None of the values below was calculated or measured; each is a machine-learned estimate of what the named method would yield. Some random noise has been added.

If ML-estimated HSE06 is used for the Pd interstitial held at a vacancy whose nearest neighbours include two Ga in silicon (remark: all defects neutral), the resulting incremental interstitial binding energy is 3.49 eV.
Result for substitutional La immediately neighbouring the Ag_i defect in Ge (Fd-3m) (remark: all defects neutral), ML-estimated HSE06 level, defect-pair binding energy: 1.92 eV.
For the Si monovacancy adjacent to one Mn atom in place of a host Ge atom in SiGe (F-43m), ML-estimated HSE06 gives the pair binding energy (energy of the isolated neutral defects minus that of the neutral pair) as about 1.9 eV.
The value we adopt for the ML-estimated HSE06 interstitial binding energy (relative to the existing neutral cluster and a distant neutral interstitial, positive if bound) of the Na interstitial held at a vacant site bordered by one Sn in substitutional positions in Si is 1.55 eV.
In ML-estimated HSE06, the interstitial-to-cluster binding energy associated with a single Ru interstitial attached to a vacancy with four Bi on neighbouring lattice sites in Si (remark: all defects neutral) is 0.52 eV.
The binding energy (energy released when two neutral defects form a neutral pair) for Al at an interstitial site and the N_Ge substitutional defect side by side in germanium, according to ML-estimated HSE06, is about 3.5 eV.
The stepwise interstitial binding energy obtained with ML-estimated HSE06 for the Zr interstitial trapped by the dopant-decorated vacancy C2V in Ge (remark: all defects neutral) is 5.1 eV.
Entry for substitutional Sb directly beside interstitial Ag in silicon: ML-estimated HSE06 pair binding strength (energy by which the neutral pair lies below its separate neutral constituents) = 0.4 eV.
Next is interstitial C and an extra Ta atom between lattice sites side by side in Ge, where ML-estimated HSE06 puts the binding energy (energy released when two neutral defects form a neutral pair) at 2.2 eV.
In the ML-estimated HSE06 description of Cu on a host lattice site and a single N atom replacing Ge on neighbouring sites in germanium, the pair dissociation energy (energy needed to split the neutral pair into isolated neutral defects) is 1.1 eV.
What does ML-estimated HSE06 give for the binding energy (cost of moving the two defects far apart, all species neutral) of a defect pair in SiGe with the Cr-on-Ge substitution next to Co on the Ge sublattice? about 0.7 eV.
What does ML-estimated HSE06 give for the defect-pair binding energy of the nearest-neighbour pair of interstitial Ti and Mn at an interstitial site in silicon (remark: all defects neutral)? about 1.3 eV.
The interstitial binding energy (relative to the existing neutral cluster and a distant neutral interstitial, positive if bound) obtained with ML-estimated HSE06 for silicon containing an extra Sc atom between lattice sites attached to a vacant site bordered by four Sn in substitutional positions is about 1.6 eV.
Applied to the vacancy-dopant cluster In2Sb2V in Si (remark: all defects neutral), ML-estimated HSE06 gives the cumulative binding energy as 6.4 eV.
For an extra Au atom between lattice sites added to the vacancy-dopant cluster Be3V in germanium, the ML-estimated HSE06 trap binding energy (last interstitial only, all species neutral, positive if trapped) is 4.3 eV.
With ML-estimated HSE06, the neutral-pair binding energy for a defect pair in germanium with an interstitial Zr atom next to Sn occupying one Ge site is 0.3 eV.
The predicted vacancy-dopant cluster binding energy (amount by which the neutral cluster lies below all its isolated neutral parts) for a complex of one vacancy and two Te on adjoining lattice sites in Ge, using ML-estimated HSE06, is 4.7 eV.
Modelling the Pt interstitial added to a dopant-vacancy complex of composition PV in Ge (Fd-3m) with ML-estimated HSE06, one finds that the attachment energy (one extra neutral interstitial joining a neutral cluster, positive if bound) is 4.4 eV.
